The numbers that follow are not calculations or measurements: all are machine-learned estimates of what the specified method would give. Some random noise has been added.

For a system consisting of interstitial Ru at the buried interface of Zr5Ge3-covered Si(111) (remark: an idealized interface), the surrogate r2SCAN minimum segregation energy (interface minus semiconductor interior, at the most favourable site) is -2.49 eV.
In the surrogate r2SCAN description of Sn at a site normally held by Si at the interface between TiCu2Al and Si(111) (remark: an idealized interface), the solute segregation energy (energy with the dopant at its preferred interface site less that with it in the semiconductor) is -0.3 eV.
The surrogate HSE06 binding energy (energy released when two neutral defects form a neutral pair) for H at an interstitial site directly beside Ag occupying one Ge site in germanium is 1.3 eV.
System: S on the As sublattice in the first coordination shell of the Hf_In substitutional defect in InGaAs2; functional: surrogate HSE06; pair binding energy (energy of the isolated neutral defects minus that of the neutral pair): 0.8 eV.
Surrogate r2SCAN predicts the work of separation (relaxed, with the impurity staying on whichever surface gives the lower energy) for the interface between Co(0001) and delafossite-type PdCoO2(01-12) containing N at a coverage of 2/3 ML (remark: not checked against measurements) to be 1.8 J/m2.
The value we adopt for the surrogate r2SCAN separation energy per unit area (after relaxation, impurity kept on the side that minimizes the energy) of the Au(111)/Co2Si-type Ni2Si(210) boundary decorated with an amount of H equivalent to 1/2 ML (remark: not checked against measurements) is 1.1 J/m².
[surrogate r2SCAN] The interface segregation energy (referenced to the dopant inside the semiconductor, negative if the best interface site attracts it) for an extra Hf atom between lattice sites in the interfacial region of YGe/Si(110) (remark: an idealized interface) is about -2.2 eV.
Next is a defect pair in germanium with a single Hf interstitial next to Zn occupying one Ge site, where surrogate HSE06 puts the pair binding strength (energy by which the neutral pair lies below its separate neutral constituents) at 1.9 eV.
If surrogate r2SCAN is used for a film of Ru(0001) on baddeleyite-type ZrO2(-111) with 4.5e14 Cr atoms per square centimetre at the interface (remark: not checked against measurements), the resulting relaxed separation work (lower of the values for leaving the impurity on the film or on the substrate) is 1.5 J/m2.
The short answer is that the surrogate r2SCAN separation energy per unit area (after relaxation, impurity kept on the side that minimizes the energy) for rhombohedral perovskite-type LaAlO3(11-20) coated with Na(110), with 3.7e14 N atoms per square centimetre at the boundary (remark: not checked against measurements) is 1.2 J/m2.
With exchange and correlation described by surrogate r2SCAN+rVV10, the film-substrate work of separation (including relaxation, with the impurity remaining on the surface where it is more stable) for the Cr(110)/Zr-ended Zr2SnC(0001) (211 MAX structure) junction incorporating S at an areal density of 8.2 nm^-2 (remark: this method has passed no lab check, and failed one on pairs that react) is about 2.7 J/m2.
